Estimates, from a fitted model

For each compound: ML-estimated C_11 [GPa]; ML-estimated highest phonon frequency [cm⁻¹]
LuIO4 | 150 780
EuRuO3 | 300 610
Mg2Sb2O7 | 290 850
Ge0.02Sb0.98 | 90 160
CuWO2 | 260 730
CsBiF4 (I41/a, tetragonal) | 56 440
LiBrO3 | 67 820
Cu2SiO4 | 270 950